Learned estimates of DFT results for materials that may not exist:

## orthorhombic La6Zn2Sn in Immm, #71
ML-DFT-r2SCAN results
absorption of a small sphere in water (700 to 1350 nm): 4.4 μm²/μm³

## tetragonal Rh2ZnB2 in I4/mmm, #139
ML-DFT-r2SCAN results
absorption of a small sphere in water (700 to 1350 nm): 6.1 μm²/μm³

## monoclinic LaNiZn11 in C2/m, #12
ML-DFT-r2SCAN results
absorption of a small sphere in water (700 to 1350 nm): 4.0 μm²/μm³

## Al4YSn in F-43m
ML-DFT-r2SCAN results
absorption of a small sphere in water (700 to 1350 nm): 2.2 μm²/μm³

## monoclinic Sc4Pd2O in P21/m, #11
ML-DFT-r2SCAN results
absorption of a small sphere in water (700 to 1350 nm): 7.2 μm²/μm³

## monoclinic Ba2In2Cu3 in C2/m, #12
ML-DFT-r2SCAN results
absorption of a small sphere in water (700 to 1350 nm): 6.3 μm²/μm³

## MoFe3B4 in Pm
ML-DFT-r2SCAN results
absorption of a small sphere in water (700 to 1350 nm): 4.3 μm²/μm³

## Heusler Co2VAl
ML-DFT-r2SCAN results
absorption of a small sphere in water (700 to 1350 nm): 2.5 μm²/μm³

## rhombohedral SrSe3Ni8 in R3m, #160
ML-DFT-r2SCAN results
absorption of a small sphere in water (700 to 1350 nm): 5.6 μm²/μm³

## La2CoCu in Amm2
ML-DFT-r2SCAN results
absorption of a small sphere in water (700 to 1350 nm): 4.7 μm²/μm³

## tetragonal NiCuSn in P42/mmc, #131
ML-DFT-r2SCAN results
absorption of a small sphere in water (700 to 1350 nm): 7.4 μm²/μm³

## rhombohedral ScRh4Ga3 in R-3m, #166
ML-DFT-r2SCAN results
absorption of a small sphere in water (700 to 1350 nm): 5.4 μm²/μm³

## LaNi3Ge in Cmcm
ML-DFT-r2SCAN results
absorption of a small sphere in water (700 to 1350 nm): 4.8 μm²/μm³

## trigonal HfScV4Ni4 in P3m1, #156
ML-DFT-r2SCAN results
absorption of a small sphere in water (700 to 1350 nm): 4.1 μm²/μm³

## monoclinic GaMg11Si in C2/m, #12
ML-DFT-r2SCAN results
absorption of a small sphere in water (700 to 1350 nm): 1.9 μm²/μm³

## orthorhombic ScRhPtAl in Pmmm, #47
ML-DFT-r2SCAN results
absorption of a small sphere in water (700 to 1350 nm): 6.2 μm²/μm³

## tetragonal NiPd4Cu3 in P4/mmm, #123
ML-DFT-r2SCAN results
absorption of a small sphere in water (700 to 1350 nm): 3.7 μm²/μm³

## monoclinic Au3Zn2Si4 in C2/m, #12
ML-DFT-r2SCAN results
absorption of a small sphere in water (700 to 1350 nm): 4.7 μm²/μm³

## triclinic Ga12ReSi3IrC in P1, #1
ML-DFT-r2SCAN results
absorption of a small sphere in water (700 to 1350 nm): 3.6 μm²/μm³

## tetragonal CaScMgPt2 in I-4m2, #119
ML-DFT-r2SCAN results
absorption of a small sphere in water (700 to 1350 nm): 8.2 μm²/μm³

## monoclinic NiZn2Ge2 in C2/m, #12
ML-DFT-r2SCAN results
absorption of a small sphere in water (700 to 1350 nm): 3.8 μm²/μm³

## tetragonal In2AgGe2 in P4/mbm, #127
ML-DFT-r2SCAN results
absorption of a small sphere in water (700 to 1350 nm): 2.4 μm²/μm³

## tetragonal SrIrDy6 in P4/mmm, #123
ML-DFT-r2SCAN results
absorption of a small sphere in water (700 to 1350 nm): 6.4 μm²/μm³

## CdMoTe2 in Cm
ML-DFT-r2SCAN results
absorption of a small sphere in water (700 to 1350 nm): 3.1 μm²/μm³

## orthorhombic VPdIr2 in Pmmn, #59
ML-DFT-r2SCAN results
absorption of a small sphere in water (700 to 1350 nm): 2.4 μm²/μm³

## rhombohedral LaNiIr2Al4 in R-3m, #166
ML-DFT-r2SCAN results
absorption of a small sphere in water (700 to 1350 nm): 5.5 μm²/μm³

## rhombohedral Ni3Pt4 in R3, #146
ML-DFT-r2SCAN results
absorption of a small sphere in water (700 to 1350 nm): 2.8 μm²/μm³

## tetragonal PrPt9Si2 in I41/amd, #141
ML-DFT-r2SCAN results
absorption of a small sphere in water (700 to 1350 nm): 4.1 μm²/μm³

## monoclinic Sr2NiCu2 in C2/m, #12
ML-DFT-r2SCAN results
absorption of a small sphere in water (700 to 1350 nm): 7.5 μm²/μm³

## orthorhombic TiNiCoPd in Pmmm, #47
ML-DFT-r2SCAN results
absorption of a small sphere in water (700 to 1350 nm): 1.9 μm²/μm³

## orthorhombic Sc2Ni2In in Cmmm, #65
ML-DFT-r2SCAN results
absorption of a small sphere in water (700 to 1350 nm): 5.8 μm²/μm³

## tetragonal BaPd4As3 in P4/mmm, #123
ML-DFT-r2SCAN results
absorption of a small sphere in water (700 to 1350 nm): 6.0 μm²/μm³